# Approximate values from a learned model for materials that may not exist

When Ti6AlSi (P-6m2) is calculated with ML-DFT (r2SCAN), the Pugh's ratio B/G is 3.3. When Ti2Au8In (Immm) is calculated with ML-DFT (r2SCAN), the ε_2 at 2 eV excluding the intraband (Drude) term is 23. When Na2Sr3PuO6 (C2/m) is calculated with ML-r2SCAN shifted to the HSE06 gap, the long-wavelength index of refraction is 1.8. When BaCa2Al6 (P6/mmm) is calculated with ML-DFT (r2SCAN), the A^U is 0.5. We ran ML-r2SCAN+rVV10 and r2SCAN on ordered ZnTe0.25Se0.75 (Pmm2) and found that its maximum e_33 over all directions is 0.0 C/m2. We ran ML-r2SCAN shifted to the HSE06 gap on MgTaO3F (P-1) and found that its 589 nm birefringence is 0.10. We ran ML-DFT (r2SCAN) on Cu2ScInAs4 (I-42m) and found that its C33 is 105 GPa. We ran ML-DFT (r2SCAN) on Ca2CoNbO6 (P21/c) and found that its electron polaron mass is 1.2 m₀. We ran ML-DFT (r2SCAN) on ZnAlO2 (P-31m) and found that its mean ε2 over 800–2500 nm (interband only, no Drude term) is 1. When TiMoSn4 (P31m) is calculated with ML-DFT (r2SCAN), the net magnetization is 0.00 Bohr magnetons per atom. We ran ML-r2SCAN+U on AgNiF3 (R-3) and found that its first-order pressure coefficient of the electronic gap is -12 meV/GPa. When anti-CdI2-structured Nb2C (0001) with a Co (0001) overlayer is calculated with ML-r2SCAN+rVV10 (remark: this method failed a lab check), the Young contact angle θ_Y is 13 °.